Estimated by a model fitted to DFT

Q: What does ML-estimated r2SCAN+rVV10 give for the Pnma YCuS₂ (100)/Fm3̄m PbSe (100) interface?
A: The work of separation W_sep is 0.4 J m-2.